Machine-learning estimates, not calculations

surrogate DFT-HSE06 predicts that the v_Hf-K_i associate in m-HfO2 (remark: shallow levels aren't counted) has an ε(+1/0) − Ev of 1.55 eV.